Please note that all values here are machine-learned estimates of the indicated method's results, not actual calculations or measurements. Some random noise has been added.

ML-DFT-r2SCAN puts the relaxed separation work (lower of the values for leaving the impurity on the film or on the substrate) for the Rh(111)-on-TiSi(110) interface carrying F at 4.5 atoms per nm² (remark: not checked against measurements) at about 2.7 J/m^2.
For a system consisting of Ir(001)/LiF(110) with H impurities at 3.0e14 cm⁻² between film and substrate (remark: this method failed a lab check: a work of adhesion's change between two substrates), the ML-r2SCAN+rVV10 work of adhesion (energy per area to part the interface into relaxed surfaces, leaving the impurity where the energy is lower) is 0.58 J/m^2.
The ML-DFT-r2SCAN number for the film-substrate work of separation (including relaxation, with the impurity remaining on the surface where it is more stable) of Al(001) deposited over an amount of H equivalent to 1.08 ML on β-gallia-type Ga2O3(010) (remark: not checked against measurements) is 1.0 J/m^2.
Applied to a layer of Ta(110) on a substrate of TiN(001) with 5.6e14 O atoms per square centimetre sandwiched between them (remark: not checked against measurements), ML-DFT-r2SCAN gives the relaxed separation energy per unit area as 1.2 J/m^2.
The predicted interfacial work of separation for an interface holding Mn at a dose of 9.6e14 cm^-2 between Fe(110) and Zr-terminated ZrB2(0001) (remark: not checked against measurements), using ML-DFT-r2SCAN, is about 4.8 J/m^2.
Property: relaxed separation work (lower of the values for leaving the impurity on the film or on the substrate); system: TaC(110) coated with La(111), with 1.00 ML of O at the boundary (remark: this method has passed no lab check, and failed one on pairs that react); ML-r2SCAN+rVV10 value: 3.6 J/m^2.
The ML-r2SCAN+rVV10 relaxed film-substrate work of separation for the interface between Pt(111) and MgAl2O4(001) containing 8.4 atoms of Ti per square nanometre (remark: this method failed a lab check: a work of adhesion's change between two substrates) is 0.9 J/m^2.
ML-DFT-r2SCAN predicts the impurity-modified work of separation for the Cu(111)/MgF2(110) interface with 3.4e14 Ti atoms per square centimetre (remark: not checked against measurements) to be 0.9 J/m^2.
The relaxed work of adhesion obtained with ML-DFT-r2SCAN for the Pt(001)-on-LiNbO3(11-20) interface carrying 1 ML of Zr (remark: not checked against measurements) is about 3.3 J/m^2.
Note that the ML-r2SCAN+rVV10 work of separation (relaxed, with the impurity staying on whichever surface gives the lower energy) for an interface holding Cl at 0.46 monolayer coverage between CuZn(110) and N-terminated tungsten carbide-type TaN(0001) (remark: this method has passed no lab check, and failed one on pairs that react) is 0.52 J/m^2.
This section concerns the TiAl(101)/Pd-terminated PdCoO2(0001) junction incorporating 2.9 atoms/nm² of H (remark: this method has passed no lab check, and failed one on pairs that react), whose separation energy per unit area (after relaxation, impurity kept on the side that minimizes the energy) in ML-r2SCAN+rVV10 is 5.3 J/m^2.
When TiN(001) on Ta-terminated Ta2AlC(0001) with a sheet density of 1.3e15 H atoms per cm² where the two meet (remark: this method has passed no lab check, and failed one on pairs that react) is treated with ML-r2SCAN+rVV10, the relaxed separation work (lower of the values for leaving the impurity on the film or on the substrate) is about 0.9 J/m^2.
Going by ML-r2SCAN+rVV10, the work of separation for the Au(111)/WB(112) junction incorporating 6.1 atoms/nm² of B (remark: this method has passed no lab check, and failed one on pairs that react) should be 2.68 J/m^2.
